Estimates, from a fitted model

For each compound: ML-estimated electrical resistivity [μΩ-cm]; ML-estimated bulk modulus [GPa]; ML-estimated Knoop hardness [GPa]
Ca2B: 23.1 33.4 2.29
Zn6Dy16As7: 109 74 4.68
HoSbPt2: 48.7 143 3.93
Nb3CoAl2C: 85 210 14.1
B2CCo2Nb: 61 267 14.7
EuB5.94Si0.06: 725 141 25.0
BaLi2Co2: 106 26.2 1.51
Yb3Sn: 77 35.0 1.11